Approximate values from a learned model for known or invented materials (not simulated directly)

crystal, space group, functional, result
YZn2Si, P63/mmc, ML-r²SCAN+rVV10, volume 18.0 Å³/atom
Ta6ZnNi3Mo, P-1, ML-r2SCAN, magnetisation 0.036 T
TaVO4, C2221, ML-PBE0, lead of parallel spins over the best other order -1 meV per magnetic atom
Ag2ScAlO4, P-3m1, ML-r2SCAN, hole mass (in the ab plane) 1.48 m_e